Estimated by a model fitted to DFT

1. Cmcm Hf3AlN(010) on I41/amd Mo2N(001): surrogate r²SCAN+rVV10 work of separation (WoS) 3.95 J/m²
2. I4/mmm Ca2ZnN2(001) on P-3m1 SrMg2Bi2(0001): surrogate r²SCAN+rVV10 work of separation (WoS) 0.9 J/m²
3. Pm-3m YZn(100) on Pnma Sr2Si(100): surrogate r²SCAN+rVV10 (remark: this method failed a lab check: work of separation) work of separation (WoS) 1.44 J/m²
4. Hf(0001)/ζ-Fe2N-structured W2C(111) stack: surrogate r²SCAN+rVV10 (remark: this method has passed no lab check, and failed one on pairs that react) interfacial cleavage energy 4.46 J/m²
5. MoC(11-20) with a TiGa3(101) overlayer: surrogate r²SCAN+rVV10 work of separation (WoS) 3.54 J/m²
6. BaMg2Sb2(0001) with a TaP(001) overlayer: surrogate r²SCAN+rVV10 (remark: this method failed a lab check: work of separation) work of separation (WoS) 2.17 J/m²
7. P42/n Nb3Si(100) on Fm-3m HfB12(100): surrogate r²SCAN+rVV10 work of separation (WoS) 4.5 J/m²
8. Ni2Ge(100) with a Pd(111) overlayer: surrogate r²SCAN+rVV10 work of separation (WoS) 3.43 J/m²
9. I4/mmm WSi2(101) on I4/mmm MoSi2(101): surrogate r²SCAN+rVV10 work of separation (WoS) 5.45 J/m²
10. Im-3m Mo(100) on P21/c TaON(11-1): surrogate r²SCAN+rVV10 (remark: this method failed a lab check: work of separation) work of separation (WoS) 3.05 J/m²
11. SrZnF4(101) with a RbTmO2(10-14) overlayer: surrogate r²SCAN+rVV10 work of separation (WoS) 0.99 J/m²
12. Fd-3m YRh2(111) on P42/mnm MgF2(101): surrogate r²SCAN+rVV10 (remark: this method failed a lab check: work of separation) work of separation (WoS) 1.1 J/m²
13. Ir(111) with a CuAl(11-2) overlayer: surrogate r²SCAN+rVV10 work of separation (WoS) 4.46 J/m²
14. PtO2(010) with a PdTe2(0001) overlayer: surrogate r²SCAN+rVV10 (remark: this method failed a lab check: work of separation) work of separation (WoS) 1.32 J/m²
15. La(111)/Ta-terminated TaN(10−11) (tungsten carbide type) stack: surrogate r²SCAN+rVV10 (remark: this method has passed no lab check, and failed one on pairs that react) interfacial cleavage energy 2.95 J/m²
16. Nb5Ge3(101) with a ThN(111) overlayer: surrogate r²SCAN+rVV10 work of separation (WoS) 3.17 J/m²